compound	symmetry	method	result
Cs2NaGdI6	Fm-3m	ML-r2SCAN+rVV10	valence-band hole effective mass 1.2 mₑ
tetragonal Pd2Pt4GeGa3	#115	ML-r2SCAN	ωp 4.7 eV